1. Ca2(Se2O5)(SeO3) (space group P-1), F on O's site: ML-DD-RSH-CAM (remark: further charges may be stable) acceptor ionization energy (0/-) 4.01 eV
2. ordered MgSn0.5Ge0.5P2 (space group I-4), aluminum substituting for tin: ML-HSE06 (remark: further charges may be stable) acceptor ionization energy (0/-) 0.11 eV
3. GeSi2O6 (space group C2/c), C on O's site: ML-HSE06 (remark: further charges may be stable) acceptor ionization energy (0/-) 4.57 eV
4. BaSr2MgSi2O8 (space group P-3m1), lithium substituting for magnesium: ML-r2SCAN with HSE06 band edges (remark: further charges may be stable) acceptor ionization energy (0/-) 1.25 eV
5. Bi2Si3O9 (space group P63/m), phosphorus substituting for oxygen: ML-r2SCAN with HSE06 band edges (remark: further charges may be stable) acceptor ionization energy (0/-) 2.86 eV
6. ordered Ba1.5Ca0.5Si (space group Ibam), lithium substituting for calcium: ML-DD-RSH-CAM (remark: further charges may be stable) acceptor ionization energy (0/-) 0.00 eV
7. Ba3As14 (space group P21/c), C on As's site: ML-r2SCAN+rVV10 with HSE06 band edges (remark: further charges may be stable) acceptor ionization energy (0/-) 0.54 eV
8. Cs5H4Br (space group C2/m), hydrogen vacancy: ML-r2SCAN+rVV10 with HSE06 band edges (remark: further charges may be stable) acceptor ionization energy (0/-) 3.66 eV